ML estimates for known or invented materials.

ML-DFT-HSE06 gives Ga8 O14 Sr4 Ti1 (space group C2/m, No. 12) a predicted band gap of 2.9 eV. ML-r²SCAN+U gives Co1 F6 Hg1 Li1 (space group P2_1/c, No. 14) a predicted band gap of 2.3 eV.